Surrogate-model predictions

CoAl (110)/YSi (010) (CrB type) by ML-estimated r2SCAN+rVV10 (remark: this method has passed no lab check, and failed one on pairs that react) -> interface separation energy 2.5 J m⁻²
Pm-3m Ca3PN(110) on P21/c As2S3(010) by ML-estimated r2SCAN+rVV10 -> work of separation per unit area 0.7 J m⁻²
P63/mmc K3P(10-10) on Fddd Ag2SO4(001) by ML-estimated r2SCAN+rVV10 -> work of separation per unit area 0.9 J m⁻²
hexagonal SrAg5 (0001) grown on orthorhombic InGaN2 (010) [wurtzite (10-10)] by ML-estimated r2SCAN+rVV10 (remark: this method failed a lab check: work of separation) -> work of separation per unit area 2 J m⁻²
rhombohedral CuCrO2 (11-20) grown on tetragonal BaTe2 (112) by ML-estimated r2SCAN+rVV10 -> work of separation per unit area 0.9 J m⁻²
R-3 MgTiO3(0001) on P-3m1 Ge2Sb2Te5(0001) by ML-estimated r2SCAN+rVV10 -> work of separation per unit area 0.4 J m⁻²
cubic PrPt2 (111) grown on cubic LaSn3 (110) by ML-estimated r2SCAN+rVV10 -> work of separation per unit area 2.6 J m⁻²
hexagonal NbN (10-10) grown on tetragonal InGaAs2 (001) [zincblende (100)] by ML-estimated r2SCAN+rVV10 (remark: this method failed a lab check: work of separation) -> work of separation per unit area 0.9 J m⁻²
Fm-3m Pt(111) on P-3m1 Pr2O2Se(0001) by ML-estimated r2SCAN+rVV10 (remark: this method failed a lab check: work of separation) -> work of separation per unit area 1.5 J m⁻²
tetragonal Nb4N5 (100) grown on tetragonal Ba2Nb5O9 (001) by ML-estimated r2SCAN+rVV10 -> work of separation per unit area 1.8 J m⁻²
hexagonal Lu (10-11) grown on tetragonal ThSiO4 (100) by ML-estimated r2SCAN+rVV10 (remark: this method failed a lab check: work of separation) -> work of separation per unit area 1.9 J m⁻²
orthorhombic Zr2Se (100) grown on monoclinic HfTe3 (001) by ML-estimated r2SCAN+rVV10 -> work of separation per unit area 1.1 J m⁻²